Estimates, from a fitted model

compound | ML-estimated electron effective mass m_e* [m₀]
YI2 = 1.1
thallium(III) selenide (Tl2Se3) = 0.27
NaH6BrO5 = 0.9
Ca3Ge2HfS9 (P2_1/c, No. 14) = 1.3
P63mc GeC = 0.36
Cd1.15In1.7Sn0.15OS3 = 0.19
Ga5AgS8 = 0.26
P2Pd3O8 = 3.4
P-3m1 SrCu2S2 = 0.24
GaDy2Rb2Cl11 = 1.7
Cd1.45In0.55Y0.55Sn0.45O4 = 0.27
RhBi6TbO12 = 0.9
HgAs2 = 0.21
Zn2Ge = 0.14
HoSb3Br3Cl15 = 0.80
K2BaMo2O8 = 3.5